Source of all values: a machine-learned model estimating the named method's output, not calculations or measurements. Some random noise has been added.

For a vacancy of O next to Ba on Zr's site in ZrSiO4 (I41/amd), the binding energy (positive if they attract) (between neutral defects) at the estimated HSE06 hybrid DFT level of theory is 7.5 eV.
The estimated HSE06 hybrid DFT result for the complex binding energy (neutral defects, energy cost of separating the pair) of a pair made of sodium replacing tin and arsenic replacing oxygen (Na_Sn–As_O) in rutile tin(IV) oxide (P4₂/mnm) is 5.9 eV.
What does estimated HSE06 hybrid DFT give for the binding energy (positive if they attract) (between neutral defects) of the Ta interstitial next to a S atom occupying an O lattice site in rutile GeO2? 0.47 eV.
Modelling H on O's site next to P on Si's site in Si2N2O (Cmc21) with estimated HSE06 hybrid DFT, one finds that the complex binding energy (energy cost of separating the pair) for neutral defects is 2.9 eV.
Here the pair binding energy for neutral pair from neutral constituents (isolated defects minus complex) for the Cr–Mo complex (Crᵢ–Mo_Al) in B3 aluminum arsenide is given by estimated HSE06 hybrid DFT as 1.4 eV.
The estimated HSE06 hybrid DFT prediction for the pairing energy (neutral defects, positive if bound) of a C–Ta defect pair (C_O–Ta_In) in cubic indium oxide is about 1.5 eV.
The estimated HSE06 hybrid DFT data give the binding energy (positive if they attract) (between neutral defects) for a Ti vacancy defect next to a Cd substitutional on Sr in tetragonal O3SrTi as 0.50 eV.
In the estimated HSE06 hybrid DFT description of a pair made of a Zn interstitial defect and a P-for-S substitution (Zn(i)–P(S)) in 2H-molybdenum disulphide (P63/mmc, hexagonal), the binding energy (positive if they attract) (between neutral defects) is 2.1 eV.
Within the estimated HSE06 hybrid DFT approximation, the binding energy (positive if they attract) (between neutral defects) for the W$_{i}$-Ta$_{Si}$ complex in zircon-type ZrSiO$_{4}$ takes the value 1.0 eV.
The estimated HSE06 hybrid DFT data give the binding energy (positive if they attract) (between neutral defects) for Nb on Hf's site next to interstitial vanadium in monoclinic HfO2 (P21/c) as 1.55 eV.
Next is the O–Sr complex (O_i–Sr_In) in zinc-blende InP, where estimated HSE06 hybrid DFT puts the binding energy Eb (positive if bound) for neutral defects at 0.9 eV.
If estimated HSE06 hybrid DFT is used for a S_As-Li_B pair in cubic BAs, the resulting binding energy E_b for neutral defects (positive = bound) is 2.9 eV.
In the estimated HSE06 hybrid DFT description of the sulfur-titanium pair (S$_{i}$–Ti$_{Sn}$) in tetragonal tin monoxide, the complex binding energy for neutral pair from neutral constituents (positive if bound) is 2.46 eV.
Evaluating the pair binding energy (> 0 is attractive) for neutral defects for Re on B's site next to interstitial Mn in h-BN (P63/mmc) with estimated HSE06 hybrid DFT gives about 1.3 eV.
The estimated HSE06 hybrid DFT functional places the binding energy Eb (energy cost of separating the pair) for neutral defects for a pair made of an interstitial Ru atom and Cl incorporated on the O sublattice in anatase TiO₂ at -0.4 eV.
